Rough figures, taken from calculations and perturbed at random

Within approximate r2SCAN, diffusion of interstitial vanadium in germanium (q = +2, unpaired electrons: 3) is found to have a 3D migration barrier of 1.07 eV.
Within approximate HSE06, the Sr-vacancy pair (Sr<sub>Hf</sub>–Va<sub>O</sub>) in baddeleyite-type hafnium oxide (remark: the host may rearrange around Sr_Hf–v_O(+2); a lower state of Sr_Hf–v_O(+2) may be missing) is found to have a charge-state transition level (2+/0) under the CBM of 5.35 eV.
Within approximate HSE06, the N-W pair (N<sub>O</sub>–W<sub>In</sub>) in IGZO (P2/m, No. 10) (an ordered alloy) is found to have a binding energy E<sub>b</sub> (neutral defects, > 0 is attractive) of 1.69 eV.
The Si-vacancy pair (Si<sub>Hf</sub>–Va<sub>Hf</sub>) in zircon-type hafnium silicate was studied in approximate HSE06 (remark: the host may rearrange around Si_Hf–v_Hf(+1); the host may rearrange around v_Hf(+1)), where its binding energy E<sub>b</sub> ((Si<sub>Hf</sub>-Va<sub>Hf</sub>)<sup>+</sup> from Si<sub>Hf</sub><sup>0</sup> + Va<sub>Hf</sub><sup>+</sup>, > 0 is attractive) equals 1.65 eV.
The N-vacancy pair (N<sub>O</sub>–Va<sub>O</sub>) in α-quartz silica was studied in approximate HSE06, where its binding energy E<sub>b</sub> ((N<sub>O</sub>-Va<sub>O</sub>)<sup>-</sup> from N<sub>O</sub><sup>-</sup> + Va<sub>O</sub><sup>0</sup>, > 0 is attractive) equals 0.38 eV.
Within approximate HSE06, diffusion of interstitial Hf in silicon (q = +1, unpaired electrons: 3) (remark: If the spin changes on the way, to 1 unpaired electrons, the barrier in r2SCAN could be as low as 2.18 eV; If the spin changes on the way, to 1 unpaired electrons, the barrier in HSE06 could be as low as 2.21 eV) is found to have a 3D migration barrier of 2.44 eV.
Within approximate HSE06, the Si-vacancy pair (Si<sub>Al</sub>–Va<sub>N</sub>) in aluminum nitride is found to have a binding energy E<sub>b</sub> ((Si<sub>Al</sub>-Va<sub>N</sub>)<sup>+</sup> from Si<sub>Al</sub><sup>+</sup> + Va<sub>N</sub><sup>0</sup>, > 0 is attractive) of -0.41 eV.
Within approximate HSE06, Mg on Al's site next to N on O's site in θ-Al2O3 (C2/m) is found to have a charge-state transition level (2+/+) referenced to the VBM of 1.07 eV.